These calculated values have been blurred a little, so none is exact

{"formula": "magnesium oxide", "case": "Li_Mg–v_O", "xc": "approximate DFT-HSE06", "transition level above valence band (0/-1) [eV]": 4.16}
{"formula": "BN", "sg": "F-43m", "case": "C on B's site next to O on N's site", "xc": "approximate DFT-HSE06", "transition level below conduction band (+2/+1) [eV]": 3.15}
{"formula": "silicon", "case": "C_Si–C_i", "xc": "approximate DFT-HSE06", "binding energy (positive if they attract) (C_Si(0) + C_i(0) → C_Si–C_i(0)) [eV]": 1.79}
{"formula": "zinc-blende CdTe", "sg": "F-43m", "case": "Ga on Cd's site next to In on Cd's site", "xc": "approximate DFT-HSE06", "transition level above valence band (+2/0) [eV]": 1.27}
{"formula": "alpha-alumina", "sg": "No. 167", "case": "Zr_Al–Zr_Al", "xc": "approximate DFT-HSE06", "binding energy (positive if they attract) (between neutral defects) [eV]": 1.38}
{"formula": "zinc-blende SiGe", "case": "As_Si–As_Si, atomically ordered alloy", "xc": "approximate DFT-HSE06", "remark": "As_Si–As_Si(+2) can rearrange into a lower defect; As_Si–As_Si can rearrange into a lower defect", "transition level above valence band (+2/+1) [eV]": 0.41}
{"formula": "InP", "sg": "F-43m", "case": "B migration by the vacancy mechanism, zinc-blende, on In's site, paired with a vacancy of In, charge -3", "xc": "approximate DFT-r2SCAN", "migration barrier (in all three dimensions) [eV]": 2.79}
{"formula": "monoclinic zirconia", "case": "Al_Zr–C_O", "xc": "approximate DFT-HSE06", "binding energy (positive if they attract) (Al_Zr(-1) + C_O(+2) → Al_Zr–C_O(+1)) [eV]": 2.43}
{"formula": "aluminum nitride", "case": "Sc_Al–Sc_Al", "xc": "approximate DFT-HSE06", "binding energy (positive if they attract) (Sc_Al(0) + Sc_Al(0) + e⁻ → Sc_Al–Sc_Al(-1)) [eV]": -0.1}
{"formula": "rhodium", "case": "diffusion of the Sn_Rh-v_Rh complex", "xc": "approximate DFT-r2SCAN", "migration barrier (in all three dimensions) [eV]": 2.31}
{"formula": "germanium", "case": "N_Ge–O_i", "xc": "approximate DFT-HSE06", "binding energy (positive if they attract) (N_Ge(0) + O_i(0) → N_Ge–O_i(0)) [eV]": 1.06}
{"formula": "2H-molybdenum disulfide", "sg": "No. 194", "case": "P_S–Ti_Mo", "xc": "approximate DFT-HSE06", "remark": "at or just beyond a band edge in HSE06", "transition level above valence band (0/-1) [eV]": -0.17}
{"formula": "4H-silicon carbide", "case": "Sc_Si–H_i", "xc": "approximate DFT-HSE06", "transition level above valence band (0/-2) [eV]": 2.89}
{"formula": "HZO", "sg": "No. 7", "case": "W_Hf–Y_Zr, atomically ordered alloy", "xc": "approximate DFT-HSE06", "transition level above valence band (+1/0) [eV]": 3.13}
{"formula": "β-silicon nitride", "sg": "No. 176", "case": "P_Si–Si_N", "xc": "approximate DFT-HSE06", "remark": "P_Si–Si_N(-1) can rearrange into a lower defect; P_Si–Si_N(-2) can rearrange into a lower defect; P_Si–Si_N can rearrange into a lower defect", "transition level above valence band (-1/-2) [eV]": 5.5}
{"formula": "yttrium oxyfluoride", "sg": "No. 166", "case": "interstitial silicon (Si_i) diffusion, rhombohedral, q=+4", "xc": "approximate DFT-HSE06", "remark": "In r2SCAN a form with the displaced host atom further from the guest, or the host further rearranged, lies up to 0.3 eV below the lowest compact form; In r2SCAN the search met a form with two or more host atoms on other elements' sites, 2.6 eV under the path's top; The r2SCAN search in 96 sites also met a path whose top is at only about 1.6 eV; The lowest form's or the saddle's largest moves, in the smaller cell and then in HSE06, add up to over 0.8 Å, so HSE06's value is less sure", "migration barrier (within the (0 0 1) plane) [eV]": 2.59}